Crystal	Functional	Remark	Result
a-Ge22Te55S23 (at.%)	ML-r²SCAN+rVV10	a learned potential made the glass	gravimetric density 4.7 g cm⁻³
Ge1−xSnx (x = 0.03125)/Zn0.8125Mg0.1875S0.6875Te0.3125 heterojunction, strained to Si0.75Ge0.25 (001)	ML-HSE06+SOC	this method failed a lab check	conduction-band edge of Zn0.8125Mg0.1875S0.6875Te0.3125 above that of Ge0.96875Sn0.03125 0.1 eV
Pt2Si(100) [I4/mmm]/SiC(110) [F-43m] interface	ML-r²SCAN+rVV10 with HSE06 band edges	this method failed a lab check	Schottky barrier Φ_n 0.7 eV
VTc(110) [Pm-3m]/Y2O3(110) [Ia-3] interface	ML-r²SCAN+rVV10 with HSE06 band edges	this method failed a lab check	Schottky barrier Φ_n 1.5 eV